La₂MgZn₃Sn₄ (P3m1, no. 156) | ML-DFT (r2SCAN) | imaginary dielectric function ε2 (interband only) at 0.5 eV: 40.9
Sc2Ni6Si (C2/m) | ML-DFT (r2SCAN) | imaginary dielectric function ε2 (interband only) at 0.5 eV: 83
Ti₂Fe₂Co₇ (P6₃mc, no. 186) | ML-DFT (r2SCAN) | imaginary dielectric function ε2 (interband only) at 0.5 eV: 97
Y₂Zn₁₆Au (R3m, no. 160) | ML-DFT (r2SCAN) | imaginary dielectric function ε2 (interband only) at 0.5 eV: 110
Ni₂IrGa (F4̄3m, no. 216) | ML-DFT (r2SCAN) | imaginary dielectric function ε2 (interband only) at 0.5 eV: 51
Hf₂NiAl₃ (P6₃/mmc, no. 194) | ML-DFT (r2SCAN) | imaginary dielectric function ε2 (interband only) at 0.5 eV: 60
Pd₃Ag₄Au₄ (Immm, no. 71) | ML-DFT (r2SCAN) | imaginary dielectric function ε2 (interband only) at 0.5 eV: 45.5
YPtAl (Pnma, no. 62) | ML-DFT (r2SCAN) | imaginary dielectric function ε2 (interband only) at 0.5 eV: 56